Machine-learned estimates follow: all values approximate what the named method would give, and none is a calculation or measurement. Some random noise has been added.

In the case of rhombohedral perovskite-type LaAlO3(10-14) covered first with Ti at a dose of 1.4e15 cm^-2 and then with Ag(111) (remark: not checked against measurements), the relaxed separation work from ML-predicted r2SCAN is 2.2 J/m².
What does ML-predicted r2SCAN give for the segregation energy per atom (most stable interface position minus a position inside the semiconductor) of an interface between ZrGe and SiGe(001) containing the Nb_i defect (remark: an idealized interface)? -2.7 eV.
The short answer is that the ML-predicted HSE06 cumulative binding energy for a monovacancy with one Sb and three S substituted in its first shell in germanium (remark: all defects neutral) is about 8.0 eV.
If you need the best-site segregation energy for Lu3Si5 on Si(111) with C occupying one Si site at the interface (remark: an idealized interface), ML-predicted r2SCAN gives 0.3 eV.
The work of adhesion (energy per area to part the interface into relaxed surfaces, leaving the impurity where the energy is lower) that ML-predicted r2SCAN+rVV10 assigns to an interface holding Cl at an areal density of 4.5 nm^-2 between Ti(0001) and fluorite-type CaF2(111) (remark: this method failed a lab check: a work of adhesion's change between two substrates) is about 0.4 J/m2.
The entry for SiGe (F-43m) containing Ag occupying one Ge site and the Pd-on-Ge substitution as nearest neighbours records the ML-predicted HSE06 defect binding energy (pair and separate parts all uncharged, positive means bound) as 0.46 eV.
Next is the complex formed when H at an interstitial site joins a vacancy decorated with four Se on adjacent substitutional sites in Ge, where ML-predicted HSE06 puts the trapping energy (energy released when the neutral cluster binds one more neutral interstitial) at 0.5 eV.
In the case of the Al3Sc(111)/B-ended VB2(0001) (aluminium diboride structure) junction incorporating O at 0.19 monolayer coverage (remark: this method has passed no lab check, and failed one on pairs that react), the work of separation (relaxed, with the impurity staying on whichever surface gives the lower energy) from ML-predicted r2SCAN+rVV10 is about 2.95 J/m2.
For the defect in germanium made by adding interstitial Cl to the dopant-decorated vacancy B4V, the ML-predicted HSE06 capture energy (drop in energy on adding one neutral interstitial to the neutral cluster) is 4.84 eV.
For the Ir(001)-on-ruthenium diboride-type RuB2(110) interface carrying H at an areal density of 8.0 nm^-2 (remark: not checked against measurements), ML-predicted r2SCAN gives the work of separation as 2.91 J/m².
This section concerns substitutional Ge on the Si site at an interface site in the Re (hcp)/Si(111) stack (remark: an idealized interface), whose segregation energy per atom (most stable interface position minus a position inside the semiconductor) in ML-predicted r2SCAN is 0.04 eV.
